At the ML-DFT-r2SCAN level, RaAg2SnS4 (space group I-42m) shows an electron density of states mass of 0.25 m_e.

At the ML-DFT-r2SCAN level, BaMo2O4(TaO4)2 (space group P2_1/c) shows a strongest infrared line of 708 cm-1.